Surrogate-model predictions for real and hypothetical materials:

ML-r2SCAN meta-GGA predicts that K2Be3S4 [No. 70] has a static dielectric constant of 7.6.
ML-HSE06 hybrid DFT predicts that amorphous As66Y34 oxynitride with 16% N (remark: a learned potential made the glass) has a predicted gap with tail states of 3.93 eV.
ML-HSE06 hybrid DFT gives Gd4Y2Mg2Zn4O15 [Cmmm] an electronic permittivity of 3.94.
ML-r2SCAN meta-GGA predicts that Hf6CN [No. 148] has a plasma frequency of 2.60 eV.